Estimates, from a fitted model

For each compound: ML-estimated band gap [eV]; ML-estimated Debye temperature [K]; ML-estimated thermal expansion coefficient [ppm/°C]
Br2O2Pt: 1.37 187 18.9
CsPbBr1.52Cl1.48: 2.59 132 28.5
BaS2TeTi: 0.25 230 20.9
In0.99Ga0.01Cl0.55Se0.35S0.1: 1.58 169 21.4
Nb2NiO8Ti: 2.53 543 7.5
NaErTe2: 2.23 191 18.8
Cs0.8K0.2ErZnSe3: 2.50 181 20.2
RbZn0.35W1.65O6: 3.50 281 13.3
Li2NiO4Sn: 3.51 533 14.5
KLaS3: 2.69 240 17.7
La2Y0.4Bi1.6Ti3O12: 3.51 407 9.7
PtS4Sn: 1.41 251 10.6
HoNdO3: 5.35 403 9.1
Ce0.8La0.2Mg2H7: 2.42 537 15.9
K1.8Na1.2N: 1.00 203 37.4
O0.86Si0.14S: 3.94 253 22.5